ML estimates for materials that may not exist (not first-principles results):

Formula & Space group & Case & Functional & Heat of solution ΔH_sol from the pure element [eV] \\
\hline
fcc Pd & - & isolated Nb solute atom & ML-r2SCAN & -2.61 \\
Re & P63/mmc & dilute S solute & ML-r2SCAN & 1.93 \\
hexagonal Al & P63/mmc, hexagonal & isolated Si solute atom & ML-r2SCAN & 0.67 \\
As & P63/mmc & dilute Sn solute & ML-r2SCAN+rVV10 & 0.29 \\
cubic W & Im-3m, cubic & isolated Mn solute atom & ML-r2SCAN & 0.63 \\
rhombohedral Te & R-3m, rhombohedral & isolated Ca solute atom & ML-r2SCAN+rVV10 & -2.66 \\
Ba & P63/mmc & dilute La solute & ML-r2SCAN & 0.53 \\